Surrogate-model predictions for known or invented materials (not calculations):

Y2NiGe2 (I4mm); ML-r2SCAN; rms band velocity at the Fermi level 2.97 ×10⁵ m/s
V10Zn2RhAu (Cmmm); ML-r2SCAN; rms band velocity at the Fermi level 2.00 ×10⁵ m/s